ML-HSE06 predicts that tetragonal In4Sc6Y2Ba2O3 (I-4m2, #119) has a predicted band gap of 0.00 eV.
ML-HSE06 gives monoclinic Ag3Ho2CsS5 (C2/c, #15) (remark: 4f levels left out) a predicted band gap of 2.57 eV.
ML-HSE06 gives monoclinic ZnBe4AsO6 (C2, #5) a predicted band gap of 1.58 eV.
ML-HSE06 gives Cs4ThO4 (C2/m) a predicted band gap of 2.58 eV.
ML-HSE06 predicts that Rb2Mg5P4 (Cmcm) has a predicted band gap of 2.26 eV.
ML-DD-r²SCANH with spin-orbit coupling gives LiBaMgCN3 (C2/m) a predicted band gap of 4.13 eV.
ML-HSE06 predicts that monoclinic Ge13F42 (Pm, #6) has a predicted band gap of 5.64 eV.
ML-HSE06 gives trigonal C18H22N4O8 (P31m, #157) a predicted band gap of 3.60 eV.
ML-HSE06 predicts that triclinic C10H17BrO3Se (P-1, #2) has a predicted band gap of 5.17 eV.
ML-HSE06 gives KVO2(IO3)2·H2O (P212121) a predicted band gap of 4.36 eV.
ML-HSE06 gives triclinic Al5GaBa3Si2O16 (P1, #1) a predicted band gap of 5.93 eV.
ML-HSEsol predicts that monoclinic Sn2FrGe6H (Cc, #9) has a predicted band gap of 0.75 eV.
ML-HSE06 gives orthorhombic TiLi2Cs2O4 (Cmce, #64) a predicted band gap of 5.83 eV.
ML-HSE06 gives orthorhombic Mg2K4Ge2Se9S2 (Pmmn, #59) a predicted band gap of 2.33 eV.
ML-HSE06 predicts that orthorhombic La2SrO4 (Pnma, #62) has a predicted band gap of 4.76 eV.
ML-DD-r²SCANH gives monoclinic calcium hexafluorosilicate (CaSiF6) (C2/c, #15) a predicted band gap of 11.26 eV.
ML-HSE06 gives K2RbTiH6 (C2/m) a predicted band gap of 2.45 eV.
ML-HSE06 predicts that Mg(IO3)2·4H2O (P21/c) has a predicted band gap of 5.58 eV.
ML-HSE06 predicts that orthorhombic Sc3Lu4BS3O8 (Cmc2_1, #36) has a predicted band gap of 1.80 eV.
ML-HSE06 predicts that triclinic C8H18Br4Si2 (P-1, #2) has a predicted band gap of 5.00 eV.
ML-HSE06 gives Mg4ScZr3N8 (R-3m) a predicted band gap of 0.00 eV.
ML-HSE06 predicts that ScHfF7 (P21/m) has a predicted band gap of 8.52 eV.
ML-HSE06 gives Cs3Nd3SeO5 (I41/amd) (remark: 4f levels left out) a predicted band gap of 3.36 eV.
ML-HSE06 gives monoclinic SnMg6Ge2S12 (P2/m, #10) a predicted band gap of 2.00 eV.